According to ML-r2SCAN+rVV10, B19C12H45N24 glass (ρ = 2.007 g/cm³) (remark: a learned potential made the glass) has a formation energy E_f of -0.43 eV atom⁻¹.

According to ML-r2SCAN+rVV10, amorphous Sn36Si32In32 oxide (remark: a learned potential made the glass) has a formation energy E_f of -2.13 eV atom⁻¹.

According to ML-r2SCAN+rVV10, In2O3–GeO2 glass (62.6 mol% In2O3, 37.4 mol% GeO2) (remark: a learned potential made the glass) has a formation energy E_f of -1.78 eV atom⁻¹.

At the ML-r2SCAN+rVV10 level, BaO–SiO2–P2O5–Al2O3 glass (46.8 mol% BaO, 36.3 mol% SiO2, 9.9 mol% P2O5, 7 mol% Al2O3) (remark: a learned potential made the glass) shows a formation energy E_f of -3.10 eV atom⁻¹.

According to ML-DFT-r2SCAN, glassy Mg47Ta39Si14 (at.%) (remark: a learned potential made the glass) has a formation energy E_f of 0.09 eV atom⁻¹.

According to ML-r2SCAN+rVV10, Hf0.71W0.29O1.64N0.44 glass (remark: a learned potential made the glass) has a formation energy E_f of -2.83 eV atom⁻¹.

At the ML-r2SCAN+rVV10 level, amorphous Ge65S35 oxide (remark: a learned potential made the glass) shows a formation energy E_f of -1.73 eV atom⁻¹.

According to ML-r2SCAN+rVV10, In2O3–ZnO–Y2O3 glass (43 mol% In2O3, 51.9 mol% ZnO, 5.2 mol% Y2O3) (remark: a learned potential made the glass) has a formation energy E_f of -1.85 eV atom⁻¹.

At the ML-r2SCAN+rVV10 level, TeO2–Nb2O5–Ta2O5 glass (67.5 mol% TeO2, 27.2 mol% Nb2O5, 5.3 mol% Ta2O5) (remark: a learned potential made the glass) shows a formation energy E_f of -2.03 eV atom⁻¹.

At the ML-DFT-r2SCAN level, amorphous Co71B20W9 (remark: a learned potential made the glass) shows a formation energy E_f of 0.08 eV atom⁻¹.

At the ML-r2SCAN+rVV10 level, N57Si43 glass (ρ = 2.558 g/cm³) (remark: a learned potential made the glass) shows a formation energy E_f of -0.97 eV atom⁻¹.

According to ML-r2SCAN+rVV10, amorphous Si51C28N15H6 at 2.302 g/cm³ (remark: a learned potential made the glass) has a formation energy E_f of -0.03 eV atom⁻¹.